Estimated by a model fitted to DFT

| crystal | theory | work of separation [J/m2] |
|---|---|---|
| Pm-3m ZrRh3(111) on top of Fm-3m Ag(111) | estimated r2SCAN+rVV10 | 3.27 |
| R-3 CaSnO3(0001) on top of P6_3/mmc MoS2(0001) | estimated r2SCAN+rVV10 | 0.46 |